Neural-network predictions:

Li3UO4 in P312; ML-r²SCAN+rVV10; effective mass of electrons 6 mₑ
P4IrPdO14 in C222_1; ML-r2SCAN meta-GGA; effective mass of electrons 7 mₑ
C8I10Br2N6Zn in P-1; ML-r²SCAN+rVV10; effective mass of electrons 4 mₑ
Na5Ca2TlAg2Sn2Cl22 in R3; ML-r²SCAN+rVV10; effective mass of electrons 1.0 mₑ
K(NH3)2NH2 in C222_1; ML-r²SCAN+rVV10; effective mass of electrons 0.5 mₑ
FrMnBr3 in F-43m; ML-r²SCAN+U+rVV10; effective mass of electrons 0.7 mₑ
Rb3PSe2S2 in C2/m; ML-r²SCAN+rVV10; effective mass of electrons 0.9 mₑ
K6NbP3O in P213; ML-r²SCAN+rVV10; effective mass of electrons 1.6 mₑ
MgBi2Nb2O9 in I4/mmm; ML-r²SCAN, without spin-orbit coupling, over all directions; effective mass of electrons 0.5 mₑ
Tb4Si2O7Se3 in I4_1/amd; ML-r2SCAN meta-GGA; effective mass of electrons 2.0 mₑ
AgMg2GaTe4 in I-4; ML-r2SCAN meta-GGA; effective mass of electrons 0.21 mₑ
Nd2Te4SeO14 in P3_1; ML-r2SCAN meta-GGA; effective mass of electrons 1.8 mₑ